At the ML-r2SCAN meta-GGA level, ZrRu/O-terminated diamond(100) shows an areal energy density of the interface of -5.1 J m-2.

At the ML-r2SCAN meta-GGA level, Ti2N/GaN(000-1) shows an areal energy density of the interface of 0.0 J m-2.

According to ML-r2SCAN meta-GGA, Eu/6H-SiC(0001) has an areal energy density of the interface of 1.0 J m-2.

At the ML-r2SCAN meta-GGA level, TiSb/BeTe(001) shows an areal energy density of the interface of 0.7 J m-2.

According to ML-r2SCAN meta-GGA, Sc3Si5/GaAs(100) has an areal energy density of the interface of 0.2 J m-2.

At the ML-r2SCAN meta-GGA level, Hf4CuSi4 on InAlP2(110) shows an areal energy density of the interface of 0.6 J m-2.

According to ML-r2SCAN meta-GGA, TiC on AlSb(001) has an areal energy density of the interface of 1.2 J m-2.

According to ML-r2SCAN meta-GGA, MgIr2/ZnS(001) has an areal energy density of the interface of 0.5 J m-2.

At the ML-r2SCAN meta-GGA level, Gd3Si5 on GaP(110) shows an areal energy density of the interface of -0.1 J m-2.

At the ML-r2SCAN meta-GGA level, Ti3AlC2 on β-Ga2O3(001) shows an areal energy density of the interface of -3.3 J m-2.

At the ML-r2SCAN meta-GGA level, Er5Ga3 on AlGaAs2(110) shows an areal energy density of the interface of -1.0 J m-2.

At the ML-r2SCAN meta-GGA level, V on H-terminated diamond(111) shows an areal energy density of the interface of 1.6 J m-2.

According to ML-r2SCAN meta-GGA, LaPt5/BeTe(110) has an areal energy density of the interface of 0.4 J m-2.

At the ML-r2SCAN meta-GGA level, Ca5Au3/GaAs(110) shows an areal energy density of the interface of -0.7 J m-2.

At the ML-r2SCAN meta-GGA level, TiS on CdZnTe2(110) shows an areal energy density of the interface of 0.7 J m-2.

At the ML-r2SCAN meta-GGA level, Rh2Si/AlAs(110) shows an areal energy density of the interface of 0.9 J m-2.